ML estimates for real and hypothetical materials:

At the ML-HSE06 level, Lu₂MgSnO₆ (P2₁/c) shows a high-frequency dielectric constant of 3.73.
At the ML-r²SCAN+rVV10 level, Sr2Ag2Bi2SeO6 (Pbam) shows an electron band mass of 0.65 m_e.
At the ML-r²SCAN+rVV10 level, Ag and Te on each other's sites in AgSn2SbTe4 (P2/m) (charge: 0) shows an E_f (close antisite pair) of 0.96 eV.
At the ML-HSE06 level, Ga on Bi's site in Bi2Se3 (C2/m) (remark: further charges may be stable) shows a (+/0) defect level above the top of the valence band of 0.13 eV.
At the ML-r²SCAN level, Tc₂Au₂Mg (101̄1) (R3̄m) shows a γ_surf of 1.51 J/m2.
At the ML-r²SCAN level, Pt₄Be₃Si (R3̄c) shows a formation energy from the elements of -0.66 eV atom⁻¹.
At the ML-r²SCAN level, the neutral nitrogen vacancy in La₁₀CoAs₇N₂ (P3) (N-rich) shows a formation energy of 3.17 eV.
According to ML-r²SCAN+rVV10 with HSE06 band edges, HfS₂ monolayer in contact with NbSe₂ (remark: this method failed a lab check) has an electron barrier height of 0.83 eV.
According to an ML model of a learned potential, a-Si₀.₅₃Ti₀.₃₂Ta₀.₁₅O₂.₀₈ has a ρ_mass of 3.39 g/cc.
According to ML-r²SCAN+rVV10 with HSE06 band edges, Fdd2 Sr3As4(110) on P63/mmc GaSe(0001) has a valence band offset of Sr₃As₄ with respect to GaSe of 1.16 eV.
According to ML-r²SCAN+rVV10, amorphous Si80La20 oxynitride with 47% N (remark: a learned potential made the glass) has a Young's modulus (Y) of 124 GPa.
At the ML-HSE06 + SOC level, the In₀.₃₁₂₅Ga₀.₆₈₇₅As₀.₉₃₇₅Sb₀.₀₆₂₅/GaPSb (Sb fraction 0.5) heterojunction on Si₀.₇₅Ge₀.₂₅(001) (remark: this method failed a lab check) shows a valence band offset of In₀.₃₁₂₅Ga₀.₆₈₇₅As₀.₉₃₇₅Sb₀.₀₆₂₅ with respect to GaP₀.₅Sb₀.₅ of -0.15 eV.